Estimates, from a fitted model

# ML-estimated Debye temperature θ_D [kelvin]; ML-estimated formation enthalpy [eV/atom]
P6̄m2 K₂Cr₃P₃ = 280 -0.48
Cd₀.₁Hg₀.₉ = 83 -0.04
Au₂AlGe₂ = 190 -0.13
HoIn₅Pd = 220 -0.51
P6̄2m TmInAu = 220 -0.79
CdTiIr₂Sb₂ = 230 -0.47
Rb₉Er₂Sb₅ = 130 -0.64
In₂Pd = 220 -0.48
Ge4Zn2O = 290 -0.37
Mo₅Si₂.₆P₀.₄ = 480 -0.40
NbBaS₂ = 280 -1.6
NdCoIn₅ = 250 -0.34
MnAg2Si2 = 300 -0.03
SrSiP = 350 -0.8
F4̄3m HoMn₀.₂₇₆Ni₀.₆₄₄Sb = 250 -0.9
S₃As₁₄ = 200 -0.06